Pt$_4$GaZn$_4$MnMg$_2$Ba$_2$ (Pmm2) by ML-DFT-r2SCAN → shear modulus 26 GPa